Machine-learning estimates, not calculations

[surrogate HSE06] 2H-molybdenum(IV) sulfide, complex of interstitial vanadium and a phosphorus-for-sulfur substitution: complex binding energy for E_F at the VBM (positive means attraction) = 1.1 eV
[ML-estimated HSE06] hafnium dioxide (Pca2_1, orthorhombic), N(O)–B(Hf): complex binding energy for B(Hf) (q = 0) + N(O) (q = +3) → (B(Hf)-N(O)) (q = +3) (positive means attraction) = 3.86 eV
[ML-HSE06] rutile SnO2 (P42/mnm), Li on Sn's site next to interstitial C: complex binding energy for E_F at the CBM (positive means attraction) = 4.08 eV
[estimated HSE06] bixbyite indium sesquioxide (Ia-3, cubic), C(i)–Be(In): complex binding energy for E_F at midgap (positive means attraction) = 3.85 eV
[ML-HSE06] alpha-quartz silicon dioxide (P3_221, trigonal), Fe(i)–Te(O): complex binding energy for neutral defects (positive means attraction) = 0.76 eV
[estimated HSE06] h-boron nitride (P6_3/mmc, hexagonal), Li(B)–Al(B): complex binding energy for Al(B) (q = 0) + Li(B) (q = -1) → (Al(B)-Li(B)) (q = -1) (positive means attraction) = 0.75 eV
[ML-predicted HSE06] wurtzite gallium(III) nitride (P6_3mc, hexagonal), Ti(Ga)–Al(Ga): complex binding energy for E_F at midgap (positive means attraction) = 0.01 eV
[ML-predicted HSE06] anatase (titania), Hf(Ti)–C(Ti): complex binding energy for neutral defects (positive means attraction) = 0.15 eV
[estimated HSE06] hafnium zirconate (Pc, monoclinic), Cu(i)–Y(Zr), ordered alloy structure: complex binding energy for Y(Zr) (q = -1) + Cu(i) (q = -1) → (Y(Zr)-Cu(i)) (q = -2) (positive means attraction) = 0.14 eV
[ML-predicted HSE06] zinc-blende SiGe (F-43m), P on Si's site next to interstitial Mn, an ordered alloy: complex binding energy for E_F at the CBM (positive means attraction) = 0.4 eV
[ML-HSE06] rhombohedral lanthanum aluminum oxide, H(i)–Re(La): complex binding energy for Re(La) (q = 0) + H(i) (q = -1) → (Re(La)-H(i)) (q = -1) (positive means attraction) = 1.84 eV
[surrogate HSE06] baddeleyite (zirconium oxide), Vac(O)–Cd(Zr): complex binding energy for Cd(Zr) (q = -2) + Vac(O) (q = +2) → (Cd(Zr)-Vac(O)) (q = 0) (positive means attraction) = 1.67 eV
[ML-HSE06] diamond cubic elemental silicon, Cr(i)–Cl(i): complex binding energy for E_F at the CBM (positive means attraction) = 1.07 eV
[estimated HSE06] beta-Ga2O3 (C2/m), P on O's site next to a vacancy of Ga: complex binding energy for P(O) (q = +1) + Vac(Ga) (q = -3) → (P(O)-Vac(Ga)) (q = -2) (positive means attraction) = 2.27 eV
[ML-estimated HSE06] α-Al2O3 (R-3c), Ge on Al's site next to interstitial Cu: complex binding energy for Ge(Al) (q = +1) + Cu(i) (q = +1) → (Ge(Al)-Cu(i)) (q = +2) (positive means attraction) = -0.26 eV
[ML-estimated HSE06] 4H-carborundum, N(i)–Bi(Si): complex binding energy for neutral defects (positive means attraction) = 1.44 eV
[ML-estimated HSE06] tungstenite (tungsten disulphide) (P6_3/mmc, hexagonal), Sn(W)–Mg(W): complex binding energy for Mg(W) (q = -1) + Sn(W) (q = 0) → (Mg(W)-Sn(W)) (q = -1) (positive means attraction) = 0.62 eV
[ML-HSE06] wurtzite ZnO (P63mc), Si on Zn's site next to interstitial Li: complex binding energy for E_F at the CBM (positive means attraction) = -1.03 eV
[ML-HSE06] zinc-blende indium(III) phosphide (F-43m, cubic), Sn(In)–Ga(P): complex binding energy for Ga(P) (q = -2) + Sn(In) (q = +1) → (Ga(P)-Sn(In)) (q = -1) (positive means attraction) = 1 eV
[estimated HSE06] indium gallium zinc oxide (P2/m, monoclinic), Zr(Zn)–La(In), ordered alloy structure: complex binding energy for La(In) (q = 0) + Zr(Zn) (q = +2) → (La(In)-Zr(Zn)) (q = +2) (positive means attraction) = 0.13 eV
[ML-HSE06] hexagonal lanthanum(III) oxide (P-3m1, trigonal), Cr(i)–Al(La): complex binding energy for Al(La) (q = 0) + Cr(i) (q = +2) → (Al(La)-Cr(i)) (q = +2) (positive means attraction) = 0.91 eV
[surrogate HSE06] cubic gallium(III) phosphide, Ta(Ga)–Se(P): complex binding energy for E_F at the VBM (positive means attraction) = -0.97 eV
[estimated HSE06] zinc-blende gallium(III) arsenide, Ca(Ga)–Al(Ga): complex binding energy for E_F at midgap (positive means attraction) = 0.01 eV
[ML-HSE06] CaF2 (Fm-3m), Hf on Ca's site next to P on Ca's site: complex binding energy for E_F at the CBM (positive means attraction) = 1.3 eV